{"compound": "P21/c TaON(11-1) on P42/mnm MgF2(110)", "method": "ML-r2SCAN+rVV10 with HSE06 band edges", "valence band offset ΔEv (positive if lower in MgF2) [eV]": 3.96}
{"compound": "La2Ni3 on CdTe(110)", "method": "ML-r²SCAN", "interface energy per unit area [J/m^2]": -1.34}
{"compound": "interface of LaGaO3 with Sr0.5Pb0.5HfO3, coherently strained to (001)-oriented KTaO3", "method": "an ML model of a dielectric-dependent hybrid+SOC", "remark": "this method failed a lab check", "valence band offset ΔEv (positive if lower in Sr0.5Pb0.5HfO3) [eV]": -0.75}
{"compound": "BaRh4Ge6", "space_group": "I-42m", "system": "(001) surface", "method": "ML-r²SCAN", "γ_surf [J/m^2]": 1.14}
{"compound": "AgLaSr2Te4", "space_group": "P2/m", "method": "ML-HSE", "estimated energy band gap [eV]": 1.34}
{"compound": "Si3Ta5", "space_group": "I4/mcm", "system": "migration of the tantalum vacancy, path: the easiest", "method": "ML-r2SCAN on a learned potential's paths", "diffusion barrier [eV]": 1.91}
{"compound": "W", "space_group": "Im-3m", "system": "dilute Si solute", "method": "ML-r²SCAN", "ΔH_sol (elemental solute reference) [eV]": 0.53}
{"compound": "I-4 Ni3P(110) on Fm-3m Pt(111)", "method": "ML-r2SCAN+rVV10", "remark": "this method failed a lab check", "work of separation [J/m^2]": 3.41}
{"compound": "Cr4Cs9H24Na3", "space_group": "Pmm2", "method": "ML-r²SCAN", "E_form [eV atom⁻¹]": -0.27}
{"compound": "Fe3NiP2", "space_group": "P4/mmm", "system": "(112) surface", "method": "ML-r²SCAN", "γ_surf [J/m^2]": 1.52}
{"compound": "LiCl", "space_group": "Fm-3m", "system": "(211) surface, from the bulk band edges", "method": "ML-HSE", "ionization energy [eV]": 8.26}
{"compound": "Ag2HfPd8", "space_group": "C2/m", "method": "ML-HSE", "estimated energy band gap [eV]": 0.00}
{"compound": "Al2CoGaO6", "space_group": "R3", "method": "ML-r²SCAN", "electron effective mass [m_0]": 4.4}
{"compound": "glassy Nb26.6Hf2.3O71.1", "method": "ML-r2SCAN+rVV10", "remark": "a learned potential made the glass", "ρ [g/cm^3]": 4.44}
{"compound": "CrHf7Sn24Te32", "space_group": "R3m", "method": "ML-r2SCAN+rVV10", "modulus of rigidity (G) [GPa]": 23.2}
{"compound": "AsNa3Se4", "space_group": "I-42m", "method": "ML-r2SCAN, averaged at 300 K, over all directions", "⟨mh*⟩ [m_0]": 1.46}
{"compound": "interface of Al0.8125Ga0.1875P with In0.25Al0.75P, coherently strained to (001)-oriented GaAs", "method": "ML-HSE06+SOC", "remark": "this method failed a lab check", "conduction band offset ΔEc (positive if lower in Al0.8125Ga0.1875P) [eV]": 0.14}
{"compound": "BaCaLi2Sb2", "space_group": "R-3m", "method": "ML-HSE", "estimated energy band gap [eV]": 0.97}
{"compound": "interface of β-In0.25Ga1.75O3 with β-In0.5Ga1.5O3, coherently strained to (−201)-oriented β-Al0.5Ga1.5O3", "method": "an ML model of a dielectric-dependent hybrid+SOC", "remark": "this method failed a lab check", "conduction band offset ΔEc (positive if lower in β-In0.25Ga1.75O3) [eV]": -0.15}
{"compound": "Ca3S7Te3W3", "space_group": "P212121", "method": "ML-r2SCAN+rVV10", "remark": "without LO-TO splitting", "highest Γ-point phonon frequency [cm⁻¹]": 444}
{"compound": "Sb(0001) deposited on MoN(10−10)", "method": "ML-r2SCAN+rVV10", "remark": "this method failed a lab check", "work of separation [J/m^2]": 0.65}
{"compound": "Au6MnSn", "space_group": "P4/mmm", "method": "ML-r²SCAN", "ωp [eV]": 5.66}
{"compound": "F28Ga3In3Mo2Ni3", "space_group": "P312", "method": "ML-r2SCAN+U", "remark": "without LO-TO splitting", "highest Γ-point phonon frequency [cm⁻¹]": 609}
{"compound": "Al3Au4InY16", "space_group": "C2/m", "method": "ML-r²SCAN", "ωp [eV]": 1.47}